Surrogate-model predictions.

We ran ML-r2SCAN+rVV10 with HSE06 band edges on potassium (110) deposited on silica (101) (α-cristobalite type) and found that its n-SBH is 1.8 eV.
We ran ML-r2SCAN with HSE06 band edges on cobalt aluminide on aluminum antimonide (110) (remark: this method failed a lab check) and found that its n-SBH is 0.9 eV.
We ran ML-HSE06 on KC<sub>6</sub>O<sub>3</sub>NH<sub>2</sub>Br<sub>2</sub> in P-1, triclinic and found that its predicted bandgap energy is 2.4 eV.
When amorphous Zr80H13C7 at 1.978 g/cm³ is calculated with ML-r²SCAN (remark: a learned potential made the glass), the static relative permittivity ε<sub>r</sub> is 17.
When Hf<sub>9</sub>Re<sub>4</sub>Au(10-11) in P6<sub>3</sub>/mmc, hexagonal is calculated with ML-r²SCAN, the surface energy σ is 2.4 J m⁻².
We ran ML-r2SCAN+rVV10 on AgMg<sub>2</sub>InSe<sub>4</sub> in I-42m, tetragonal and found that its G is 15 GPa.
When Co<sub>6</sub>Ag<sub>2</sub>B in Fm-3m, cubic is calculated with ML-r2SCAN, quasi-harmonic to first order, the direction-averaged linear expansion coefficient α<sub>L</sub>(300 K) computed with the r2SCAN functional is 16 10⁻⁶/K.
We ran ML-r2SCAN with HSE06 band edges on Pm on Zn's site in ZnGeAs2 in I-42d (remark: further charges may be stable; 4f levels left out) and found that its acceptor ionization energy (0/-1) is 1.2 eV.
When ZnNiAs<sub>8</sub>IrPt in P2<sub>1</sub>/c, monoclinic is calculated with ML-r²SCAN, the B<sub>0</sub> is 128 GPa.
When Rb<sub>Ba</sub> in Ba<sub>4</sub>In<sub>2</sub>Te<sub>2</sub>Se<sub>5</sub> in P4/mbm, tetragonal is calculated with an ML model of the study of a defect (r2SCAN+rVV10, against HSE06's band edges, with one trapped carrier's self-interaction removed) (remark: further charges may be stable), the energy of formation of the defect with the Fermi energy at the gap centre, in the growth limit that favours it is -0.1 eV.
When amorphous Hf<sub>22.2</sub>Zn<sub>10.3</sub>Y<sub>7.1</sub>O<sub>50.1</sub>N<sub>10.3</sub> is calculated with ML-r²SCAN (remark: a learned potential made the glass), the static relative permittivity ε<sub>r</sub> is 20.
We ran ML-r2SCAN+rVV10 with HSE06 band edges on v<sub>S</sub> in Cd<sub>3</sub>TeS<sub>2</sub> in Fdd2, orthorhombic (growth conditions giving the lowest defect formation energy) (remark: further charges may be stable) and found that its formation energy with the Fermi level at midgap is 1.2 eV.